Surrogate-model predictions

Compound & Method & Remark & Work of separation W$_{sep}$ [J/m2] \\
\hline
Rh(111) coating on NaTaO$_{3}$(001) (orthorhombic perovskite type) & ML-estimated r²SCAN+rVV10 & this method failed a lab check: a work of adhesion's change between two substrates & 1.11 \\
Ni(001) coating on Ta$_{2}$Si(112) (CuAl2 type) & ML-estimated r²SCAN+rVV10 & this method has passed no lab check, and failed one on pairs that react & 4.79 \\
In$_{4}$Se$_{3}$(010) [Pnnm] on PbS(100) [Fm$\bar{3}$m] & ML-estimated r²SCAN+rVV10 & - & 0.26 \\
TiSi$_{2}$(010) [Cmcm] on CrB$_{4}$(101) [Pnnm] & ML-estimated r²SCAN+rVV10 & - & 3.51 \\
Li(110) coating on NiGe(111) (MnP type) & ML-estimated r²SCAN+rVV10 & this method has passed no lab check, and failed one on pairs that react & 2.01 \\
HoS(100) [Fm$\bar{3}$m] on Mg$_{2}$Si(111) [Fm$\bar{3}$m] & ML-estimated r²SCAN+rVV10 & this method failed a lab check: work of separation & 0.96 \\
LaZn$_{5}$(11$\bar{2}$1) [P6/mmm] on TaB(010) [Cmcm] & ML-estimated r²SCAN+rVV10 & - & 3.58 \\
Fe(110) [Im$\bar{3}$m] on HgF$_{2}$(110) [Fm$\bar{3}$m] & ML-estimated r²SCAN+rVV10 & this method failed a lab check: work of separation & 2.59 \\
SrPd$_{2}$(100) [Fd$\bar{3}$m] on Ag$_{2}$ZnSnS$_{4}$(001) [I$\bar{4}$2m] & ML-estimated r²SCAN+rVV10 & this method failed a lab check: work of separation & 2.01 \\
BaAg$_{2}$(011) [Imma] on Na$_{2}$S(110) [Fm$\bar{3}$m] & ML-estimated r²SCAN+rVV10 & this method failed a lab check: work of separation & 0.62 \\
Y(0001) on VC(110) (rock salt structure) & ML-estimated r²SCAN+rVV10 & this method has passed no lab check, and failed one on pairs that react & 4.43 \\
Fd-3m LaMg2(110) on Fm-3m Th(110) & ML-estimated r²SCAN+rVV10 & - & 2.07 \\
CdAs$_{2}$O$_{6}$(10$\bar{1}$0) [P$\bar{3}$1m] on ZrO$_{2}$(110) [Pca2$_{1}$] & ML-estimated r²SCAN+rVV10 & - & 1.39 \\
YPt$_{3}$(110) [Pm$\bar{3}$m] on TmMg(100) [Pm$\bar{3}$m] & ML-estimated r²SCAN+rVV10 & - & 4.57 \\
I-43d Sc4C3(100) on Pnma YAlO3(100) & ML-estimated r²SCAN+rVV10 & - & 1.99 \\
AgAlO$_{2}$(10$\bar{1}$0) [P6$_{3}$/mmc] on ZnGa$_{2}$Te$_{4}$(100) [I$\bar{4}$] & ML-estimated r²SCAN+rVV10 & - & 0.54 \\
R-3c PrAlO3(11-20) on I-42d CuGaS2(110) & ML-estimated r²SCAN+rVV10 & - & 1.27 \\
CuSe$_{2}$(101) [Pnnm] on W(100) [Im$\bar{3}$m] & ML-estimated r²SCAN+rVV10 & - & 4.64 \\
PrH$_{2}$(110) [Fm$\bar{3}$m] on ZnF$_{2}$(100) [P4$_{2}$/mnm] & ML-estimated r²SCAN+rVV10 & this method failed a lab check: work of separation & 1.58 \\
Fe(110) [Im$\bar{3}$m] on CuScO$_{2}$(10$\bar{1}$0) [P6$_{3}$/mmc] & ML-estimated r²SCAN+rVV10 & this method failed a lab check: work of separation & 1.87 \\
NdGa$_{2}$(0001) [P6/mmm] on SrIn$_{2}$P$_{2}$(0001) [P6$_{3}$/mmc] & ML-estimated r²SCAN+rVV10 & this method failed a lab check: work of separation & 2.67 \\
PtSi(100) [Pnma] on SrSn(001) [Cmcm] & ML-estimated r²SCAN+rVV10 & - & 1.96 \\
ErAuSn(110) [F$\bar{4}$3m] on ZnGeAs$_{2}$(110) [I$\bar{4}$2d] & ML-estimated r²SCAN+rVV10 & - & 1.61 \\
Pnma SrZrO3(001) on Fm-3m Mg2Sn(110) & ML-estimated r²SCAN+rVV10 & - & 1.28 \\
MgO(100) [Fm$\bar{3}$m] on ZnTe(100) [F$\bar{4}$3m] & ML-estimated r²SCAN+rVV10 & - & 0.59 \\
Nb$_{5}$Si$_{3}$(110) [I4/mcm] on YSi$_{2}$(11$\bar{2}$0) [P6/mmm] & ML-estimated r²SCAN+rVV10 & - & 3.33 \\
LaZn$_{5}$(0001) [P6/mmm] on TiIr$_{3}$(111) [Pm$\bar{3}$m] & ML-estimated r²SCAN+rVV10 & - & 4.14 \\
TiSi(001) [Pnma] on CuInS$_{2}$(101) [I$\bar{4}$2d] & ML-estimated r²SCAN+rVV10 & this method failed a lab check: work of separation & 1.48 \\
NiSi$_{2}$(110) [Fm$\bar{3}$m] on Cr$_{5}$B$_{3}$(101) [I4/mcm] & ML-estimated r²SCAN+rVV10 & - & 3.86 \\
Fm-3m NbN(100) on P4/nmm ZrS(001) & ML-estimated r²SCAN+rVV10 & - & 1.19 \\
Fm-3m Cu(110) on P63/mmc MnSb(10-11) & ML-estimated r²SCAN+rVV10 & - & 2.39 \\
Y(0001) on Ta-ended Ta2N(10−11) (ε-Fe2N structure) & ML-estimated r²SCAN+rVV10 & this method has passed no lab check, and failed one on pairs that react & 3.55 \\